Machine-learning estimates, not calculations

Formula & Symmetry & Case & Method & Remark & Result \\
\hline
cuprite Cu₂O & - & Mn_Cu-V_Cu complex & ML-HSE06 & shallow levels aren't counted & (0/+1) CTL below the CBM 1.27 eV \\
cubic Y2O3 & Ia-3 & As on O's site next to Zr on Y's site & ML-HSE06 & shallow levels aren't counted & (+2/+3) CTL below the CBM 4 eV \\
CaF2 & Fm-3m & interstitial Be next to interstitial Ca & ML-HSE06 & shallow levels aren't counted & (+1/+2) CTL below the CBM 0.91 eV \\
MgO & Fm3̄m, cubic & Li_Mg-P_O complex & ML-predicted HSE06 & shallow levels aren't counted & (+4/+6) CTL below the CBM 6.38 eV \\
HfZrO4 & Pc & Be on Hf's site next to a vacancy of O, an ordered alloy & ML-HSE06 & shallow levels aren't counted & (-2/-1) CTL below the CBM 0.92 eV \\
quartz (SiO₂) & P3₂21, trigonal & Li_Si-Li_Si complex & estimated HSE06 & shallow levels aren't counted & (-5/-4) CTL below the CBM 2.41 eV \\
α-Al₂O₃ & R3̄c, rhombohedral & Re_Al-Cuᵢ complex & ML-HSE06 & shallow levels aren't counted & (+3/+4) CTL below the CBM 6.29 eV \\
baddeleyite-type HfO₂ & - & La_Hf-Crᵢ complex & surrogate HSE06 & shallow levels aren't counted & (-1/0) CTL below the CBM 1.69 eV \\
diamond cubic Si & Fd-3m & C on Si's site next to interstitial Si & surrogate HSE06 & shallow levels aren't counted & (0/+2) CTL below the CBM 0.8 eV \\
zircon (ZrSiO₄) & - & Ca_Zr-Si_Zr complex & estimated HSE06 & shallow levels aren't counted & (-4/-3) CTL below the CBM 0.42 eV \\
rutile SnO₂ & - & C_O-Clᵢ complex & surrogate HSE06 & shallow levels aren't counted & (+5/+6) CTL below the CBM 2.43 eV \\
wurtzite BeO & - & B_Be-Ga_Be complex & ML-predicted HSE06 & shallow levels aren't counted & (-5/-4) CTL below the CBM 0.22 eV \\
2H-WS₂ & - & Cuᵢ-Kᵢ complex & ML-predicted HSE06 & shallow levels aren't counted & (+1/+2) CTL below the CBM 0.63 eV \\